ML-r2SCAN+rVV10 predicts that Ag6BF12 [R-3] has a magnetization M of 0.111 μ_B/atom.
ML-r2SCAN+rVV10 gives Rb2ZnTe2 [#72] an estimated hydrostatic deformation potential of the lowest direct gap (dE/d ln V) of -0.53 eV.
ML-r2SCAN+rVV10 predicts that Ag3AlTe3 [#14] has an estimated minimum direct energy gap of 1.03 eV.
ML-r2SCAN gives Ho6RhHg [I4/mmm] an ε″ (interband, 2 eV) of 14.9.